Calculated results with some random noise added

Within approximate HSE06, Mg on Hf's site next to Ta on Hf's site in monoclinic HfO2 (remark: the host may rearrange around Mg_Hf–Ta_Hf(+1)) is found to have a transition level above valence band (+1/-1) of 1.04 eV.

A vacancy left by a missing Be atom directly beside substitutional F on the O site in wurtzite BeO was studied in approximate HSE06, where its thermodynamic charge transition level (+2/+1) from the valence band equals 0.39 eV.

One C atom in place of a host O atom next to Y on the Zr sublattice in baddeleyite (ZrO2) was studied in approximate HSE06, where its E(0/-1) − E_VBM equals 2.81 eV.

Within approximate HSE06, the Al_Sc substitutional defect next to Mg on the Sc sublattice in cubic Sc2O3 in Ia-3 (remark: the host may rearrange around Al_Sc–Mg_Sc(+1)) is found to have a location of ε(+1/0) above the valence band edge of 0.5 eV.

Within approximate HSE06, the W_Hf substitutional defect and one Mg atom in place of a host Hf atom on neighbouring sites in HfZrO4 in Pc (an ordered alloy) (remark: the host may rearrange around Mg_Hf–W_Hf(+2)) is found to have a ε(+2/+1) referenced to the valence band edge of 0.51 eV.

Within approximate HSE06, a single Si vacancy and one N atom in place of a host C atom side by side in 3C-SiC is found to have a +1/0 level relative to the VBM of 0.26 eV.

The Sn-on-Ga substitution directly beside Li occupying one Ga site in wurtzite GaN was studied in approximate HSE06, where its transition level above valence band (+1/0) equals 0.44 eV.

A single Ge atom replacing Al directly beside Zr on the Al sublattice in alpha-Al2O3 in R-3c was studied in approximate HSE06 (remark: some electrons of Ge_Al–Zr_Al(-3) may be the host's own; some electrons of Ge_Al–Zr_Al(-4) may be the host's own; Ge_Al–Zr_Al(-4) may not be converged; the host may rearrange around Ge_Al–Zr_Al(-4)), where its thermodynamic charge transition level (-3/-4) from the valence band equals 7.76 eV.

Within approximate HSE06, C on O's site next to C on O's site in β-Ga2O3 in C2/m is found to have a transition level above valence band (+2/+1) of 2.66 eV.

Within approximate HSE06, Ge replacing an Y atom in cubic Y2O3 in Ia-3 (remark: some electrons of Ge_Y(-2) may be the host's own) is found to have a transition level above valence band (-1/-2) of 5.44 eV.

A nearest-neighbor pair of a vacancy on the N site and C substituting for N in c-BN was studied in approximate HSE06 (remark: C_N–v_N can rearrange into a lower defect), where its ε(+2/+1) − E_V equals 1.41 eV.

Within approximate HSE06, an extra, interstitial Cl atom in silicon is found to have a +1/0 ionization level above the VBM of 1.04 eV.

Within approximate HSE06, a nearest-neighbor pair of substitutional P on the Si sublattice and substitutional Ge on the Si sublattice in β-Si3N4 (remark: Ge_Si–P_Si(-3) has rearranged away from the named sites; some electrons of Ge_Si–P_Si(-3) may be the host's own; Ge_Si–P_Si(-5) has rearranged away from the named sites; some electrons of Ge_Si–P_Si(-5) may be the host's own; Ge_Si–P_Si(-5) may not be converged) is found to have a transition level above valence band (-3/-5) of 5.37 eV.

C substituting for Si paired with N substituting for O in α-quartz SiO2 was studied in approximate HSE06 (remark: C_Si–N_O(+2) has rearranged away from the named sites; the host may rearrange around C_Si–N_O(+1)), where its position of the +2/+1 level above the VBM equals 0.63 eV.